| Crystal | Space group | Case | Method | Result |
|---|---|---|---|---|
| LiTiAsO₄(110) | P4₁22 | - | ML-DFT (r2SCAN) | ionization potential 6.13 eV |
| BTaO₄ | P2/c | vacancy-mediated oxygen self-diffusion, ion charge: -2, path: the easiest | ML-HSE06 on a learned potential's paths | migration barrier 1.44 eV |